Estimates, from a fitted model

Columns: ML-estimated band gap [electron volts]; ML-estimated enthalpy of formation [eV/atom]; ML-estimated rigidity [GPa]
BaZr(AsO4)2: 4.77, -2.5, 34
RbCd4Ga3.7In1.3S12: 2.87, -0.9, 18
Ag0.4In2.4Se3.88Te0.12Zn0.2: 1.27, -0.60, 16
LiYb(ClO3)4: 4.37, -0.71, 13
KAlSe2 (R-3m): 3.44, -1.4, 10
Ba2Y0.25Sc0.75GaTe5: 0.97, -1.4, 17
Pr6K3ClO10: 4.46, -3.2, 36
LaLuCrFeO6: 1.71, -3.0, 90
CsSn0.33Ge0.67Br3 (R3m): 2.25, -1.3, 7.6
MnSe3: 1.25, -0.48, 22
BaTe0.6B5.4: 1.92, -0.53, 100
Ga0.6Al2.4AsS7: 2.81, -0.9, 16
MoSe1.35Te0.65: 1.35, -0.61, 33
Sr3Ga2P4: 1.61, -1.0, 31
V12As2Se2F21: 2.14, -2.7, 38
LiAlS2: 4.84, -1.5, 23